Machine-learning estimates, not calculations

With estimated r2SCAN+rVV10, we obtain for ZnAl2Se4(100)/TiO2(112) (I4_1/amd) a work of separation of 0.72 J/m².

Calculations on Co2MnSi(111)/GaP(111)B with estimated r2SCAN+rVV10 (remark: this method failed a lab check: work of separation) yield a work of separation of 3.21 J/m².

Calculations on NdHg(110)/CsO(010) with estimated r2SCAN+rVV10 (remark: this method failed a lab check: work of separation) yield a work of separation of 0.97 J/m².

With estimated r2SCAN+rVV10, we obtain for Cmcm ScGe2(021) on P63/mmc BaAgSb(0001) (remark: this method failed a lab check: work of separation) a work of separation of 0.78 J/m².

Calculations on LiZn(111)/CoSi2(111) with estimated r2SCAN+rVV10 yield a work of separation of 2 J/m².

With estimated r2SCAN+rVV10, we obtain for CrB4(001)/Ru(10-11) a work of separation of 5.15 J/m².

Calculations on ScSi(010)/PtSn(10-11) with estimated r2SCAN+rVV10 yield a work of separation of 2.95 J/m².

Calculations on CsCl(110)/RbHoS2(10-14) with estimated r2SCAN+rVV10 yield a work of separation of 0.4 J/m².